Machine-learning estimates for materials that may not exist (not simulated directly)

Ba12La3NbAg2Au20 (space group R3m) by ML-r2SCAN -> highest plasma frequency 2.30 eV
Sc6MgPd5 (space group Cmmm) by ML-r2SCAN -> highest plasma frequency 4.68 eV
Ce3Y12Ge3Te10P2 (space group Immm) by ML-r2SCAN -> highest plasma frequency 2.76 eV
La2Sc3Zn51Si6Pd3 (space group P-3) by ML-r2SCAN -> highest plasma frequency 3.75 eV
Ti4NaInN2 (space group P-6m2) by ML-r2SCAN -> highest plasma frequency 3.19 eV
CaIr2SnSb (space group P4/nmm) by ML-r2SCAN -> highest plasma frequency 4.05 eV
Pr9Al3O2 (space group P-3m1) by ML-r2SCAN -> highest plasma frequency 3.05 eV
Sm2Y6Ni12Bi11As3 (space group P4mm) by ML-r2SCAN -> highest plasma frequency 3.83 eV